amorphous SiO$_2$/HfO$_2$ with a mixed-oxide dipole layer (75% Li, 25% Be) by ML-r2SCAN (remark: a learned potential made the glass; this method failed a lab check; the HfO2 is largely crystalline) → V$_t$ shift -0.677 V
amorphous SiO$_2$/HfO$_2$ with a mixed-oxide dipole layer (75% Yb, 25% Ba) by ML-r2SCAN (remark: a learned potential made the glass; this method failed a lab check; the HfO2 is largely crystalline) → V$_t$ shift -0.629 V